# Approximate values from a learned model for real and hypothetical materials (not calculations)

[ML-r2SCAN+rVV10 with HSE06 band edges] F-43m GaP(110) on P6322 BaAl2O4(10-10): valence offset (film less substrate) = 2.77 eV
[ML-r2SCAN+rVV10 with HSE06 band edges] bismuth oxytelluride (101)/SiGe(110) stack: valence offset (film less substrate) = -0.41 eV
[ML-r2SCAN+rVV10 with HSE06 band edges] CsHgF3(100)/LiC(101) stack: valence offset (film less substrate) = 0.27 eV
[ML-r2SCAN+rVV10 with HSE06 band edges] CaPdF6(01-12)/ScAl3N4(010) [wurtzite (11-20)] stack: valence offset (film less substrate) = -2.19 eV
[ML-r2SCAN+rVV10 with HSE06 band edges] praseodymium oxytelluride (101)/molybdenum diselenide (0001) stack (remark: 4f levels left out): valence offset (film less substrate) = 0.95 eV
[ML-r2SCAN+rVV10 with HSE06 band edges] Fm-3m SrO(100) on P21/c Ba3As14(001): valence offset (film less substrate) = -0.28 eV
[ML-r2SCAN+rVV10 with HSE06 band edges] Ba2HfS4(001)/magnesium carbonate (10-14) stack: valence offset (film less substrate) = 2.96 eV
[ML-r2SCAN+rVV10 with HSE06 band edges] magnesium oxide (100)/Sr2PdO3(101) stack: valence offset (film less substrate) = -1.45 eV